Estimates from a network trained on simulations.

According to ML-DFT (r2SCAN), Pt4RuTa5 (P4/mmm) has an interband ε2 (5 eV) of 12.8.